Machine-learning estimates, not calculations

Ti₃Se₄ (11-20)/Cu (100) / ML-predicted r2SCAN+rVV10 / work of separation per unit area: 1.18 J m⁻²